ScGe<sub>2</sub>Cu<sub>6</sub> (space group C2/m)
functional: ML-r²SCAN
ħω_p: 4.75 eV